Predictions of a model fitted to DFT:

formula; functional; remark; electron barrier [eV]
Ga2AsSb(001) covered by ZrNi2Ga; ML-r2SCAN with HSE06 band edges; this method failed a lab check; -0.02
CdSe(0001) covered by Nb2Se; ML-r2SCAN with HSE06 band edges; this method failed a lab check; -0.26
Bi on c-BN(001); ML-r2SCAN with HSE06 band edges; this method failed a lab check; 3.09
AlN(10-10) covered by NbAl3; ML-r2SCAN with HSE06 band edges; this method failed a lab check; 2.50